Machine-learning estimates, not calculations

rhombohedral RbTmS₂(0001) grown on orthorhombic Ag₂BaSnSe₄(010)
functional: ML-estimated r²SCAN+rVV10
work of separation: 0.34 J/m²

cubic ZrC(100) grown on hexagonal Nb₂AlC(101̄0)
functional: ML-estimated r²SCAN+rVV10
work of separation: 1.72 J/m²